Machine-learning estimates, not calculations

[ML-estimated r2SCAN+rVV10] Fm-3m Pt(111) on I41/amd Mg2NF(100) (remark: this method failed a lab check: work of separation): work of separation = 2.06 J/m²
[ML-estimated r2SCAN+rVV10] tetragonal TaP (101) on top of hexagonal TiB2 (10-12): work of separation = 3.25 J/m²
[ML-estimated r2SCAN+rVV10] Im-3m Li(100) on Pnma PdGe(111): work of separation = 2.24 J/m²
[ML-estimated r2SCAN+rVV10] cubic MgAl2O4 (100) on top of tetragonal ThOSe (001): work of separation = 1.79 J/m²
[ML-estimated r2SCAN+rVV10] cubic HfRu (100) on top of hexagonal Ru (10-10): work of separation = 5.42 J/m²
[ML-estimated r2SCAN+rVV10] orthorhombic FeAl3Si2 (001) on top of cubic PdCu3 (100): work of separation = 3.76 J/m²
[ML-estimated r2SCAN+rVV10] FeB-type ZrGe (010) on top of orthorhombic Zr2Se (100): work of separation = 1.79 J/m²
[ML-estimated r2SCAN+rVV10] fcc Cu (111) on top of L12 VRh3 (100): work of separation = 4.05 J/m²
[ML-estimated r2SCAN+rVV10] Fm-3m VH2(110) on Pm-3m Ni3Ge(100): work of separation = 3.96 J/m²
[ML-estimated r2SCAN+rVV10] cubic NaCl (100) on top of cubic LaAlO3 (110): work of separation = 0.43 J/m²
[ML-estimated r2SCAN+rVV10] cubic Fe (111) on top of Chevrel-phase Mo3Te4 (01-12): work of separation = 1.9 J/m²
[ML-estimated r2SCAN+rVV10] fcc Ag (100) on top of tetragonal Fe2B (101): work of separation = 2.23 J/m²
[ML-estimated r2SCAN+rVV10] monoclinic HfS3 (001) on top of trigonal Cs2PtC2 (10-10): work of separation = 0.38 J/m²
[ML-estimated r2SCAN+rVV10] hexagonal Zr5Si3 (0001) on top of orthorhombic Pd3Te2 (110): work of separation = 3.76 J/m²
[ML-estimated r2SCAN+rVV10] fcc Au (111) on top of hexagonal K3Bi (0001) (remark: this method failed a lab check: work of separation): work of separation = 0.96 J/m²
[ML-estimated r2SCAN+rVV10] rutile IrO2 (101) on top of monoclinic Ba3As14 (011) (remark: this method failed a lab check: work of separation): work of separation = 0.76 J/m²
[ML-estimated r2SCAN+rVV10] rhombohedral Y2C (0001) on top of rhombohedral B6As (0001) (remark: this method failed a lab check: work of separation): work of separation = 3.36 J/m²
[ML-estimated r2SCAN+rVV10] rhombohedral PdCoO2 (01-12) on top of rhombohedral CaPdF6 (10-11) (remark: this method failed a lab check: work of separation): work of separation = 1.36 J/m²
[ML-estimated r2SCAN+rVV10] hexagonal Ru (0001) on top of rhombohedral KYS2 (10-11) (remark: this method failed a lab check: work of separation): work of separation = 1.34 J/m²
[ML-estimated r2SCAN+rVV10] Fm-3m Pd(110) on Pnma SrNbO3(100): work of separation = 3.31 J/m²
[ML-estimated r2SCAN+rVV10] P3121 Te(10-10) on Pm-3m LaAlO3(110): work of separation = 0.36 J/m²
[ML-estimated r2SCAN+rVV10] cubic MgAg (111) on top of tetragonal SmSF (001) (remark: this method failed a lab check: work of separation): work of separation = 1.12 J/m²
[ML-estimated r2SCAN+rVV10] Fd-3m Ti2C(111) on P63/mmc CaIn2P2(0001) (remark: this method failed a lab check: work of separation): work of separation = 3.04 J/m²
[ML-estimated r2SCAN+rVV10] Pbcn W2C(111) on Im-3m W(100): work of separation = 6.15 J/m²
[ML-estimated r2SCAN+rVV10] TiSi2 (010) (Fddd) on top of tetragonal W2B (211): work of separation = 4.31 J/m²
[ML-estimated r2SCAN+rVV10] tetragonal Pd4S (100) on top of c-BN (110) (remark: this method failed a lab check: work of separation): work of separation = 1.55 J/m²
[ML-estimated r2SCAN+rVV10] cubic SrMg (110) on top of rutile RuO2 (101): work of separation = 3.34 J/m²
[ML-estimated r2SCAN+rVV10] Fm-3m HfB12(100) on Pnma HfSi(210): work of separation = 3.48 J/m²
[ML-estimated r2SCAN+rVV10] Mo (110) on an YF3 (001) (β-YF3 type) substrate (remark: this method failed a lab check: a work of adhesion's change between two substrates): work of separation = 0.88 J/m²
[ML-estimated r2SCAN+rVV10] P-3m1 Ag2F(10-10) on P-3m1 Tm2O2S(01-11) (remark: this method failed a lab check: work of separation): work of separation = 1.04 J/m²
[ML-estimated r2SCAN+rVV10] Chevrel-phase Mo3Te4 (10-11) on top of orthorhombic antiperovskite Sr3SiO (010) (remark: this method failed a lab check: work of separation): work of separation = 1.64 J/m²
[ML-estimated r2SCAN+rVV10] hexagonal Cr2AlC (0001) on top of tetragonal W5Si3 (100): work of separation = 3.79 J/m²